Rough figures, taken from calculations and perturbed at random

{"compound": "AlAs", "space_group": "F-43m", "system": "beryllium migration by the interstitial mechanism, zinc-blende, charge +2", "method": "approximate r2SCAN", "hopping barrier for long-range diffusion (in all three dimensions) [eV]": 1.11}